Neural-network predictions for materials that may not exist (not first-principles results).

formula & space group & method & predicted E$_{gap}$ [eV] \\
\hline
Cu3(NO4)2 & R3 & ML-r²SCAN & 0.91 \\